| crystal | functional | remark | Ec − EF at the interface [eV] |
|---|---|---|---|
| I4/mcm Ni2B(211) on R-3c Al2O3(01-12), fit 4 | ML-r²SCAN+rVV10 with HSE06 band edges | this method failed a lab check | 4.07 |
| Fm-3m Co(100) on C2/c CaGa4O7(110) | ML-r²SCAN+rVV10 with HSE06 band edges | this method failed a lab check | 0.94 |
| cubic Fe4N(110)/cubic CaF2(111), lattice match 2 | ML-r²SCAN+rVV10 with HSE06 band edges | this method failed a lab check | 2.84 |
| hexagonal NbN(10-10)/cubic Li2AgSb(110) | ML-r²SCAN+rVV10 with HSE06 band edges | this method failed a lab check | 0.98 |
| orthorhombic Fe3C(110)/wurtzite-derived Mg2PN3(100) | ML-r²SCAN+rVV10 with HSE06 band edges | this method failed a lab check | 3.14 |
| cubic VH2(111)/tetragonal SmSF(001) | ML-r²SCAN+rVV10 with HSE06 band edges | this method failed a lab check; 4f levels left out | -0.17 |
| orthorhombic Mo2C(101)/orthorhombic LaYO3(001) | ML-r²SCAN+rVV10 with HSE06 band edges | this method failed a lab check | 2.73 |
| hexagonal Mg(10-10)/chalcopyrite AgGaTe2(110) | ML-r²SCAN+rVV10 with HSE06 band edges | this method failed a lab check | 0.33 |
| fcc Au(100)/trigonal SrZn2P2(10-11) | ML-r²SCAN+rVV10 with HSE06 band edges | this method failed a lab check | 0.85 |
| P21/c Pd7Se2(10-1) on I-42d AgInSe2(101), fit 2 | ML-r²SCAN+rVV10 with HSE06 band edges | this method failed a lab check | 0.13 |
| tetragonal Pd4S(110)/tetragonal Sr2TiO4(001) | ML-r²SCAN+rVV10 with HSE06 band edges | this method failed a lab check | 1.08 |
| tetragonal YB4(100)/trigonal Li2CeN2(0001) | ML-r²SCAN+rVV10 with HSE06 band edges | this method failed a lab check | 0.88 |
| cubic FeNi3(110)/wurtz-stannite Cu2CdSiSe4(010) | ML-r²SCAN+rVV10 with HSE06 band edges | this method failed a lab check | 0.65 |
| Fm-3m Ir(100) on F-43m ZnTe(100) | ML-r²SCAN+rVV10 with HSE06 band edges | this method failed a lab check | 1.85 |
| hexagonal Ru(0001)/orthorhombic GeAsSe(001) | ML-r²SCAN+rVV10 with HSE06 band edges | this method failed a lab check | 1.07 |
| D03 LaMg3(110)/rhombohedral KPrO2(10-14) | ML-r²SCAN+rVV10 with HSE06 band edges | this method failed a lab check; 4f levels left out | 1.17 |